{"compound": "bilayer of LiTe2Br", "method": "ML-r²SCAN+rVV10", "remark": "this method failed a lab check", "work of separation [J m⁻²]": 0.312}
{"compound": "GaAgCl3", "space_group": "No. 62", "method": "ML-DFT (r2SCAN)", "low-frequency dielectric constant": 7.4}
{"compound": "CrAgF5 (010)", "space_group": "No. 12", "method": "ML-r²SCAN+U+rVV10", "γ_surf [J m⁻²]": 0.49}
{"compound": "bilayer of CrI3", "method": "ML-r²SCAN+rVV10", "remark": "this method failed a lab check", "work of separation [J m⁻²]": 0.212}
{"compound": "Cu(111)/SrMoO4(001) (scheelite type) interface", "method": "ML-r²SCAN+rVV10", "remark": "this method failed a lab check", "work of separation [J m⁻²]": 0.60}
{"compound": "non-crystalline B0.48Al0.36Sr0.16O1.198N0.148", "method": "ML-r²SCAN with HSE06's shift", "remark": "a learned potential made the glass; this method failed a lab check", "estimated Tauc gap [eV]": 5.76}
{"compound": "amorphous Si57Y43 oxynitride with 39% N", "method": "an ML model of a learned potential", "mass density ρm [g/cm^3]": 3.96}
{"compound": "Ta7YO19", "space_group": "No. 182", "method": "ML-DFT (r2SCAN)", "mh [m_e]": 4.3}
{"compound": "WUCaSrSe2O14", "space_group": "No. 2", "method": "ML-hybrid DFT (HSE06)", "estimated electronic band gap [eV]": 4.25}
{"compound": "Al11Zr4Ge", "space_group": "No. 47", "method": "ML-DFT (r2SCAN)", "estimated electronic band gap [eV]": 0.00}
{"compound": "ZrC(100) contact to ML MoSi2N4", "method": "ML-r²SCAN+rVV10 with HSE06 band edges", "remark": "this method failed a lab check", "Ec − EF at the interface [eV]": 0.18}
{"compound": "RhLa8Sb2", "space_group": "No. 12", "method": "ML-DFT (r2SCAN)", "estimated electronic band gap [eV]": 0.00}